Machine-learning estimates, not calculations

## film of P6/mmm BaAg$_5$(10$\bar{1}$0) on P6$_3$/mmc Os(10$\bar{1}$0)
estimated r²SCAN+rVV10 results
separation work: 2.59 J/m²

## film of Pnnm CuSe$_2$(101) on Fm$\bar{3}$m TiC(100)
estimated r²SCAN+rVV10 results
separation work: 0.94 J/m²

## film of P4/mbm RbAlF$_4$(001) on I4$_1$/a CaMoO$_4$(001)
estimated r²SCAN+rVV10 results
separation work: 0.22 J/m²

## film of Fm$\bar{3}$m TbN(100) on P2/c InNbO$_4$(010)
estimated r²SCAN+rVV10 results
separation work: 1.93 J/m²

## film of Cmcm NiB(110) on Fd$\bar{3}$m ScNi$_2$(111)
estimated r²SCAN+rVV10 results
separation work: 3.89 J/m²

## film of P6$_2$22 NbSi$_2$(0001) on R$\bar{3}$c Ga$_2$O$_3$(0001)
estimated r²SCAN+rVV10 results
remark: this method failed a lab check: work of separation
separation work: 1.63 J/m²

## film of P6/mmm ScB$_2$(0001) on I4/mcm Mo$_2$B(211)
estimated r²SCAN+rVV10 results
separation work: 6.08 J/m²

## film of Fm$\bar{3}$m PtSn$_2$(110) on Pm$\bar{3}$n Nb$_3$Ge(110)
estimated r²SCAN+rVV10 results
separation work: 2.82 J/m²

## Cmcm Sr2Ta2O7(010) on Pnma Ca3SiO(100)
estimated r²SCAN+rVV10 results
separation work: 1.25 J/m²

## film of Fm$\bar{3}$m Au(110) on Cmcm Nb$_2$B$_3$(010)
estimated r²SCAN+rVV10 results
separation work: 3.51 J/m²

## P4/mmm TiAl(101) on Imm2 Cu2SnTe3(101)
estimated r²SCAN+rVV10 results
separation work: 1.87 J/m²

## film of P4/mbm V$_3$B$_2$(100) on P6$_3$mc InN(11$\bar{2}$0)
estimated r²SCAN+rVV10 results
remark: this method failed a lab check: work of separation
separation work: 4.16 J/m²

## film of I4/mmm NbPd$_3$(001) on Pm$\bar{3}$m CuAu$_3$(100)
estimated r²SCAN+rVV10 results
separation work: 4.42 J/m²

## film of Pm$\bar{3}$m LaPb$_3$(110) on P6$_3$/mmc TaS$_2$(0001)
estimated r²SCAN+rVV10 results
separation work: 1.43 J/m²

## Hf(0001) on SiO2(101) (α-cristobalite structure)
estimated r²SCAN+rVV10 results
remark: this method failed a lab check: a work of adhesion's change between two substrates
ideal work of separation (W$_{sep}$): 1.28 J/m²

## R-3m RbLuSe2(10-14) on Pnma SnS(100)
estimated r²SCAN+rVV10 results
separation work: 0.41 J/m²

## film of Fm$\bar{3}$m ScSb(100) on Fm$\bar{3}$m CrN(100)
estimated r²SCAN+rVV10 results
remark: this method failed a lab check: work of separation
separation work: 1.31 J/m²

## film of P$\bar{4}$m2 InGaP$_2$(100) [zincblende (110)] on P$\bar{4}$m2 AlInP$_2$(112) [zincblende (110)]
estimated r²SCAN+rVV10 results
separation work: 1.95 J/m²

## film of Immm Nb$_3$B$_4$(101) on Immm RbO(011)
estimated r²SCAN+rVV10 results
remark: this method failed a lab check: work of separation
separation work: 1.69 J/m²

## film of Fm$\bar{3}$m NbN(100) on P4$_2$/mmc PtS(100)
estimated r²SCAN+rVV10 results
remark: this method failed a lab check: work of separation
separation work: 1.79 J/m²

## film of P6$_3$/mmc Hf(10$\bar{1}$0) on Fddd Ag$_2$SO$_4$(111)
estimated r²SCAN+rVV10 results
remark: this method failed a lab check: work of separation
separation work: 3.14 J/m²

## Fm-3m TbTe(100) on I41/amd HfSiO4(110)
estimated r²SCAN+rVV10 results
remark: this method failed a lab check: work of separation
separation work: 0.61 J/m²

## film of Fd$\bar{3}$m TiW(100) [bcc (100)] on Pm$\bar{3}$m MgAg(110)
estimated r²SCAN+rVV10 results
separation work: 2.43 J/m²

## film of Pm$\bar{3}$m TiRu(110) on Pm$\bar{3}$m LuMg(100)
estimated r²SCAN+rVV10 results
separation work: 3.29 J/m²

## film of P$\bar{3}$m1 HfSe$_2$(0001) on I4/mcm RbN$_3$(001)
estimated r²SCAN+rVV10 results
separation work: 0.21 J/m²

## film of Pm$\bar{3}$m KMgF$_3$(100) on I4/mmm Ca$_4$As$_2$O(001)
estimated r²SCAN+rVV10 results
separation work: 0.7 J/m²

## Cmcm TiSi2(001) on P6/mmm NbB2(0001)
estimated r²SCAN+rVV10 results
separation work: 4.59 J/m²

## film of Imma BaAg$_2$(011) on Fm$\bar{3}$m TiN(100)
estimated r²SCAN+rVV10 results
separation work: 0.89 J/m²

## film of Pm$\bar{3}$m ScPt$_3$(110) on Fm$\bar{3}$m LaS(100)
estimated r²SCAN+rVV10 results
separation work: 2.83 J/m²

## film of P4/mmm BaNb$_7$O$_9$(001) on F$\bar{4}$3m AlAs(110)
estimated r²SCAN+rVV10 results
remark: this method failed a lab check: work of separation
separation work: 0.75 J/m²

## Sr(111) on BN(110) (zinc blende structure)
estimated r²SCAN+rVV10 results
remark: this method failed its lab check
ideal work of separation (W$_{sep}$): 1.39 J/m²

## Im-3m Ta(110) on R-3 NiTiO3(0001)
estimated r²SCAN+rVV10 results
remark: this method failed a lab check: work of separation
separation work: 2.53 J/m²